# Machine-learning estimates for possibly hypothetical materials

According to ML-r2SCAN, BaTi3NiPd4Pb in F-43m has a luminous transmittance T_lum for a 10 nm thin film of 24.5 %.

According to ML-r2SCAN, Y3Sc2Al2 in C2/m has a min. plasma freq. of 1.41 eV.

According to ML-r2SCAN+rVV10, Li2CO3 (001) (zabuyelite type) covered by Pd (001) has a separation between the metal and substrate slabs of 2.41 Å.

At the ML-r2SCAN+rVV10 with HSE06 band edges level, P on the Ga site (P_{Ga}) in InGa2P3 in Cc (growth conditions most conducive to defect formation) (remark: further charges may be stable) shows a formation energy at the VBM for charge state +2 of -0.06 eV.

At the ML-r2SCAN+U level, Ra2CoReO6 in Fm-3m shows a vib. free energy (200 K) of 35.9 meV/atom.

According to ML-r2SCAN, amorphous Fe58P20N16W6 (remark: a learned potential made the glass) has a mean number of nearest neighbours of 10.2.

According to ML-r2SCAN+rVV10, amorphous C33Si38B19N10 at 2.850 g/cm³ (remark: a learned potential made the glass; the potential biases the coordination) has a mean number of nearest neighbours of 3.9.

According to ML-r2SCAN, a TaNi2(121) slab in Pnma has an isotropic part of the surface stress tensor (positive for tension) of 3.00 N/m.